Surrogate-model predictions

According to ML-predicted HSE06 hybrid DFT, the Y–Mn complex (YHf–MnHf) in baddeleyite-type HfO₂ (remark: shallow levels aren't counted) has a transition level above valence band (0/-1) of 1.33 eV. According to surrogate HSE06 hybrid DFT, the Li–C complex (LiAl–CAl) in theta-Al₂O₃ (remark: shallow levels aren't counted) has a transition level above valence band (+1/0) of 0.81 eV. At the estimated HSE06 hybrid DFT level, the Be–P complex (Beᵢ–P_{Si}) in α-quartz SiO₂ (P3₂21, #154) (remark: shallow levels aren't counted) shows a transition level above valence band (+3/+1) of 2.76 eV.